Estimates, from a fitted model

For each compound: ML-estimated average atomic volume [Å^3]; ML-estimated bulk modulus K [GPa]; ML-estimated shear modulus G [GPa]; ML-estimated enthalpy of formation [eV per atom]; ML-estimated coefficient of thermal conductivity [W/(m K)]
LuInAu (P63mc, #186) | 21.5 101 44 -0.74 19.5
Cs2KCuF6 | 18.13 34.8 16 -2.58 0.98
CuH10SeO9 | 9.07 26.7 14 -0.96 1.96
Co2TiNi | 11.75 187 80 -0.31 46.0
CsCr4FeO14 | 16.21 31.9 17 -1.75 1.98
BaGa3Pt0.08Pd0.92 | 21.5 67 32 -0.64 17.8
Eu2B4Pt5 | 14.74 164 70 -0.68 14.9
Fe1.06Te0.39Se0.61 | 19.88 34.5 20 -0.27 3.07
Zn2H2CSe2O7 | 12.17 43.3 19 -1.20 1.19
MgCoAg2F7 | 12.90 68 25 -2.28 1.20
Au0.97Br4Fe0.03K | 32.3 12.7 5.0 -0.84 0.55
CaFe2 | 17.24 78 37 0.06 15.1
Ti0.95Pd0.05CdO3 | 11.62 171 61 -2.48 3.53
ErRhHg | 20.0 110 34 -0.67 22.6
Na4Si2Se5 (P21/c, #14) | 24.9 26.4 14 -1.06 1.09
Bi0.46Sb1.54Se2.8S0.2 | 27.0 33.8 15 -0.26 0.60
CoSBr | 20.2 26.0 19 -0.56 4.77
K5FeO4 | 19.43 42.1 14 -1.57 2.05
Cd3H14Se3N2O16 | 10.72 30.9 13 -0.94 0.88
Cs3TaBr8O24 | 17.64 16.4 11 -0.53 1.00
Si5Rh3Tb2 | 16.16 153 72 -0.98 10.6
Cr2P4Ni3O16 | 10.79 106 64 -2.21 3.97
CrH12S2O4F6 | 9.96 19.1 10 -1.36 1.43
CuH6Br2O7 | 10.75 26.6 14 -0.51 1.52
KGa2AgS4 | 23.6 37.2 16 -0.94 1.06
Ba3AlN3 | 21.7 54 25 -0.93 1.34
Al0.98In0.02H0.49O0.49F2.62 | 9.94 67 58 -3.38 4.85
Ca5NbN5 | 16.21 98 50 -1.21 3.52
NaSr3H11N | 12.25 28.6 20 -0.47 1.82
Cu3Ge2Rh6Se16 | 19.47 92 29 -0.44 1.53
Cs2Y3PbBr13 | 36.4 12.8 6.5 -1.96 0.389
Sr0.4Mn0.6NiF6 | 12.53 38.8 25 -2.50 1.68